Estimated by a model fitted to DFT

Formula	Theory	Remark	Work of separation [J/m²]
film of MoO3(100) (Pnma) on TiO2(112) (I41/amd)	ML-predicted r2SCAN+rVV10	-	0.6
film of IrO2(110) (P42/mnm) on CoGa(110) (Pm-3m)	ML-predicted r2SCAN+rVV10	-	2.3
film of FeAs2(101) (Pnnm) on CoCr2O4(110) (Fd-3m)	ML-predicted r2SCAN+rVV10	-	1.3
film of Pt2Ge(10-10) (P-62m) on Ni3C(01-12) (R-3c)	ML-predicted r2SCAN+rVV10	-	3.8
film of TiSi2(001) (Cmcm) on GeO2(110) (P42/mnm)	ML-predicted r2SCAN+rVV10	this method failed a lab check: work of separation	1.4
film of Ni3Ge(100) (Pm-3m) on Nb3Au(100) (Pm-3n)	ML-predicted r2SCAN+rVV10	-	5.2
film of CuAu(101) on rutile-type TiO2(101)	ML-predicted r2SCAN+rVV10	this method failed a lab check: a work of adhesion's change between two substrates	0.8
Im-3m Na(111) on Pm-3m SmRh(111)	ML-predicted r2SCAN+rVV10	-	1.4
film of Mo5Si3(100) (I4/mcm) on ThGe(100) (Fm-3m)	ML-predicted r2SCAN+rVV10	-	3.1
film of Ag(100) (Fm-3m) on KLaO2(10-14) (R-3m)	ML-predicted r2SCAN+rVV10	this method failed a lab check: work of separation	0.6
film of Ga2O3(100) (C2/m) on PbClF(001) (P4/nmm)	ML-predicted r2SCAN+rVV10	-	0.4
film of ZnSe(100) (F-43m) on MoS2(0001) (R3m)	ML-predicted r2SCAN+rVV10	-	0.3